Neural-network predictions:

ML-r2SCAN+rVV10 run on TiScP2 in R-3m, No. 166 finished: bulk modulus = 125 GPa